Surrogate-model predictions

Formula	Theory	Remark	Work of separation (WoS) [J/m²]
I4/mmm Gd2BiO2(101) on Pnma CaH2(001)	ML-predicted r²SCAN+rVV10	this method failed a lab check: work of separation	0.84
Pm-3m Pd3Sn(111) on Fm-3m TbAs(100)	ML-predicted r²SCAN+rVV10	-	1.77
cubic LaRu2(111) with a monoclinic Nb6C5(021) overlayer	ML-predicted r²SCAN+rVV10	-	3.41
hexagonal NbAu2(11-20) with a tetragonal WSi2(001) overlayer	ML-predicted r²SCAN+rVV10	-	3.56
rhombohedral RbLaO2(0001) with a rhombohedral As(0001) overlayer	ML-predicted r²SCAN+rVV10	this method failed a lab check: work of separation	0.28
rhombohedral Sb2Te2Se(0001) with a zinc-blende ZnTe(111)B overlayer	ML-predicted r²SCAN+rVV10	-	0.27
Pm-3m ThTe(110) on P-3m1 SrMg2As2(0001)	ML-predicted r²SCAN+rVV10	this method failed a lab check: work of separation	1.08
orthorhombic Rb2PtS2(011) with a cubic C(110) overlayer	ML-predicted r²SCAN+rVV10	-	0.64
hexagonal MnAs(10-10) with a δ-Ni2Si(101) overlayer	ML-predicted r²SCAN+rVV10	-	2.4
rhombohedral LiNbO3(11-20) with a hexagonal Ti(10-10) overlayer	ML-predicted r²SCAN+rVV10	this method failed a lab check: work of separation	3.81
orthorhombic FeP2(101) with a pyrite-type CuS2(100) overlayer	ML-predicted r²SCAN+rVV10	this method failed a lab check: work of separation	1.83
cubic GaAs(110) with a hexagonal Nb3S4(10-10) overlayer	ML-predicted r²SCAN+rVV10	this method failed a lab check: work of separation	1.14